Surrogate-model predictions for materials that may not exist:

[ML-DFT-HSE06] Sr5P4O15 in P-3c1, neutral O vacancy, O-rich: formation energy = 4.6 eV
[ML-r2SCAN+U+rVV10] monoclinic Mn2PdO6 in C2/m, No. 12: bulk modulus = 80 GPa
[ML-r2SCAN with hybrid band edges] amorphous Zn0.9Hf0.1O1.1 on InP (remark: a learned potential made the glass; this method failed a lab check): electron barrier = 0.3 eV
[ML-DFT-HSE06] LiLa4RhO8 in Pn-3: estimated band gap = 3.1 eV
[ML-r2SCAN+rVV10] Ti3AlN(100) grown on As2Te3(100), lattice match 2 (remark: this method failed a lab check): work of separation = 2.0 J/m²
[ML-DFT-r2SCAN] GSO (gadolinium oxyorthosilicate), Gd_Si–Si_Gd double antisite, charge: 0: energy to exchange two nearby atoms = 4.8 eV
[ML-r2SCAN+U] trigonal YbAlTeO6 in P-31c, No. 163: hole mass = 6 m_e
[ML-DFT-HSE06] rhombohedral Cu7Hf(BO3)6 in R-3, No. 148, v_O (remark: further charges may be stable): transition level above valence band (0/-1) = 3.4 eV
[ML-r2SCAN with hybrid band edges] amorphous Tm0.6Hf0.4O1.7/GaN insulator-semiconductor interface (remark: a learned potential made the glass; this method failed a lab check; 4f levels left out): electron barrier = 1.7 eV
[ML-DFT-r2SCAN] amorphous Al2O3 with a Ba3Cd overlayer (remark: a learned potential made the glass): unrelaxed work of separation = 2.4 J/m²
[ML-DFT-r2SCAN] amorphous Si37Se36Te27 (remark: a learned potential made the glass): static dielectric constant = 8
[ML-DFT-r2SCAN] Mo2C/Si(111) Schottky contact, with Au segregation: interface energy = 1.1 J/m²
[ML-r2SCAN on a learned potential's paths] RuGe in P213, Ru migration by the vacancy mechanism, path: the easiest: migration barrier = 2.9 eV
[ML-r2SCAN+rVV10] amorphous gallium-germanium-selenium (38 at.% Ga, 10 at.% Ge and 52 at.% Se) (remark: a learned potential made the glass): formation energy = -0.5 eV/atom
[ML-r2SCAN+rVV10] orthorhombic barium trisulfide in P2_12_12, No. 18, v_S⁰, S-rich regime: formation energy = 0.5 eV
[ML-DFT-HSE06] monoclinic Na4LiCo3O8 in Cc, No. 9: estimated band gap = 2.4 eV